Machine-learning estimates, not calculations

compound; functional; work of separation [J/m2]
P63/mmc Ti(0001) on R-3m Pt3Te4(0001); ML-estimated r2SCAN+rVV10; 2.43